Estimates, from a fitted model

Columns: ML-estimated formation enthalpy [eV/atom]; ML-estimated average volume per atom [Å³ per atom]; ML-estimated thermal conductivity [W/(m K)]
orthorhombic CH2KO2 (Pca2_1) -1.2, 12.31, 1.5
Ga4GeTe4 -0.47, 28.4, 1.7
Ca0.91Ni0.09O -3.1, 13.61, 6.8
Al8N -0.17, 15.53, 53
Br4Fe -0.55, 30.9, 1.3
CsRhF4 -2.3, 16.60, 1.5
TbBrO -3.3, 20.0, 3.1
Ca0.67Eu0.33ZrO3 -3.7, 13.15, 2.6
Na2ReCl6 -1.4, 25.1, 1.0
Ca3Cl3La2Na3O15 -2.0, 14.30, 1.5
Ca13Sb2Ru3O22 -2.7, 12.66, 2.5
Gd4P3 -1.5, 24.0, 2.7
NdSbO4 -2.7, 13.46, 4.8
B5Os2 -0.26, 8.79, 48
Ca2Cu5O7 -1.5, 11.92, 5.0
Li2MgSi3O8 -3.1, 11.36, 3.2
SmHo6BrO10 -3.8, 15.46, 2.5
cubic ErMgZn4 (F-43m) -0.34, 18.13, 32
Mn0.3TePb0.7 -0.37, 31.4, 1.0
RhSBr -0.59, 21.0, 8
SePt2 (C2/m) -0.15, 17.37, 17
MnO3Rb4 -1.5, 23.0, 1.3
HfAl1.8Zn1.2 -0.44, 16.64, 48
F2Rh -1.6, 12.46, 15